InP/GaP₀.₃₇₅As₀.₆₂₅ heterojunction, pseudomorphic on In₀.₁₈₇₅Ga₀.₈₁₂₅As(001) by ML-HSE06+SOC (remark: this method failed a lab check) -> electron barrier from InP into GaAs₀.₆₂₅P₀.₃₇₅ 0.26 eV
cubic Ba₂GeHg in Fm-3m by ML-r²SCAN -> ρ(300 K) 104 micro-ohm cm
Si0.15625Ge0.84375/Si0.03125Ge0.96875 on AlAs(110) by ML-HSE06+SOC (remark: this method failed a lab check) -> hole barrier from Si₀.₁₅₆₂₅Ge₀.₈₄₃₇₅ into Si₀.₀₃₁₂₅Ge₀.₉₆₈₇₅ -0.09 eV
orthorhombic AgAsO₄Sr in Cmcm, La on the Sr site (La_Sr) by ML-DD-RSH-CAM (remark: further charges may be stable) -> (0/+) defect level above the top of the valence band 4.95 eV
Na4PdPbO6 in C2 by ML-r²SCAN -> predicted band gap E_g 1.83 eV
tetragonal CaMg₆NiRh₁₆ in P-42m by ML-r²SCAN -> bare plasma frequency ω_pl 3.71 eV
film of tetragonal PbClF (001) on cubic Si (110), lattice match 2 by ML-r2SCAN+rVV10 with HSE06 band edges -> hole barrier from PbClF into Si -2.86 eV
orthorhombic AsK₈Lu₄Na₄P₇ in Ibam by ML-r²SCAN -> direction-averaged phonon thermal conductivity of the isotopically pure crystal at 300 K from the Boltzmann transport equation with r2SCAN 1.01 W/(m·K)